Estimates, from a fitted model

For each compound: ML-estimated longitudinal sound velocity [km/s]; ML-estimated volume per atom [Å³]; ML-estimated formation enthalpy [eV/atom]
Zn2SiS4: 5.3 20 -1.0
Ba3Ca2Si2N6: 5.2 17.0 -1.2
Cu3NZr2: 5.7 13.9 -0.63